Learned estimates of DFT results for real and hypothetical materials

AuCrSnS3 (Cmcm) was studied in ML-r2SCAN+rVV10 (remark: without LO-TO splitting), where its highest phonon wavenumber at q = 0 (without LO–TO splitting) equals 369 cm⁻¹.
Within ML-r2SCAN, quasi-harmonic to first order, BaMgB2O2F6 (P4mm) is found to have a r²SCAN orientation-averaged coefficient of linear thermal expansion at room temperature of 17 ppm/K.
a Cd$_{0.625}$Zn$_{0.375}$Se/InP$_{0.6875}$As$_{0.3125}$ heterostructure, strained to In$_{0.375}$Ga$_{0.625}$As (001) was studied in ML-HSE06 + SOC (remark: this method failed a lab check), where its CBO (InAs$_{0.3125}$P$_{0.6875}$ − Zn$_{0.375}$Cd$_{0.625}$Se) equals 0.0 eV.
F on Te's site in Cd3ZnTe4 (I-42m) was studied in an ML model of the study of a defect (r2SCAN+rVV10, against HSE06's band edges) (remark: further charges may be stable), where its mid-gap defect formation energy in the most favourable chemical-potential limit equals 1.5 eV.
ordered Sr$_{0.25}$Ca$_{0.75}$Pd (P4/mmm) was studied in ML-r2SCAN, where its formation energy equals -0.6 eV/atom.
V$_\text{Si}$ in InAgSiSe$_{4}$ (I-4) was studied in ML-HSE06 (remark: further charges may be stable), where its trap level E$_{t}$ − E$_{v}$ (-1/0) equals 1.5 eV.
melt-quenched amorphous Se$_{0.44}$Ge$_{0.29}$Sb$_{0.14}$Si$_{0.13}$ was studied in ML-HSE06 (remark: a learned potential made the glass), where its predicted band gap excluding tail states equals 1.7 eV.
the YMnSi$_{2}$Pd$_{4}$ (301) surface (C222$_{1}$) was studied in ML-r2SCAN, where its surface formation energy equals 1.5 J m⁻².